Approximate values: calculated results with some random noise added.

The value we adopt for the approximate r2SCAN+rVV10 with HSE06 band edges valence band step from the top layer to the bottom layer of MoSTe on Mo0.25W0.75Se2 (remark: this method failed a lab check: barrier for holes) is about -0.39 eV.
Entry for a Mo$_{0.75}$W$_{0.25}$Se$_2$/PtSe$_2$ heterobilayer (remark: this method failed a lab check: barrier for holes): approximate r2SCAN+rVV10 with HSE06 band edges valence band step from the top layer to the bottom layer = -0.18 eV.
The table lists the approximate r2SCAN+rVV10 with HSE06 band edges valence band step from the top layer to the bottom layer for PbBi2Te4 on ZrSeS (remark: this method failed a lab check: barrier for holes) as -1.0 eV.
The value we adopt for the approximate r2SCAN+rVV10 with HSE06 band edges valence band step from the top layer to the bottom layer of WS2 on SnSb2Te4 (remark: this method failed a lab check: barrier for holes) is 0.80 eV.
Entry for GeH on BiOBr (remark: this method failed a lab check: barrier for holes): approximate r2SCAN+rVV10 with HSE06 band edges valence band step from the top layer to the bottom layer = -2.87 eV.
Applied to ZrSSe on PdSe2 (remark: this method failed a lab check: barrier for holes), approximate r2SCAN+rVV10 with HSE06 band edges gives the valence band step from the top layer to the bottom layer as about 0.48 eV.
We consider a PtTeSe/PtSe$_2$ heterobilayer (remark: this method failed a lab check: barrier for holes), for which the approximate r2SCAN+rVV10 with HSE06 band edges valence band step from the top layer to the bottom layer is about -0.50 eV.
